Compound	Symmetry	Method	Smallest intraband plasma frequency [eV]
Sc2CuGa7	P4mm, No. 99	ML-r2SCAN	2.39
S2Pd	I4/mmm, No. 139	ML-r2SCAN	2.47
NbRuCuGa	I-4m2	ML-r2SCAN	2.08
Sr2Rh3IrGe4	P-4m2	ML-r2SCAN	3.29
Ru3CuMg4	Pmmm, No. 47	ML-r2SCAN	3.56
La2AuIrGe4	Amm2, No. 38	ML-r2SCAN	2.44
Sn5Te8	C2/m	ML-r2SCAN+rVV10	1.92
BaMgUAl3Au2	Imm2, No. 44	ML-r2SCAN	1.73
Y18Te2Se4S9	R-3m	ML-r2SCAN	1.53
BiIr2Al2	P4/mbm, No. 127	ML-r2SCAN	4.84
LaSc9Ga3	C2/m, No. 12	ML-r2SCAN	1.26
NdIrSi2	Cmcm	ML-r2SCAN	2.77
Ti3Mn3GeS9	P-6m2	ML-r2SCAN	0.77
Ca4Au2Bi5	P2/m	ML-r2SCAN+rVV10	3.49
Mn2ZnN	R3m, No. 160	ML-r2SCAN	1.97
IrGaGe2	Cmcm	ML-r2SCAN	2.41
La3Ta2Mn6Cd6Ni27	P4/nmm, No. 129	ML-r2SCAN	1.47
YPu2Zr5Ir3Au7	Cm	ML-r2SCAN	1.38
LiPtGeSe2	Cmc21, No. 36	ML-r2SCAN	1.55
Mo3C	P6322	ML-r2SCAN	4.10
La2Hf3Sc3C7	P212121, No. 19	ML-r2SCAN	1.22
BaCu2Bi	P63/mmc, No. 194	ML-r2SCAN	1.81
Li2BaMg2Si2	R-3m, No. 166	ML-r2SCAN	0.58
SrY8Si9	Cmcm, No. 63	ML-r2SCAN	1.36
Zn8IrSi2	C2/m, No. 12	ML-r2SCAN	3.57
MgEuH5	I41md	ML-r2SCAN	0.41
YSc2TiNb6Ni7	P21/c, No. 14	ML-r2SCAN	1.74
PtGa2Al6	Immm, No. 71	ML-r2SCAN	4.21
Sc4Ag3Sn	Pmm2, No. 25	ML-r2SCAN	2.08
U3TiRe4Sn2B8	P1, No. 1	ML-r2SCAN	1.06
CaPd6Ga	P4/mmm, No. 123	ML-r2SCAN	3.75
Ca8AlGa12Sn7	P-6m2, No. 187	ML-r2SCAN	3.01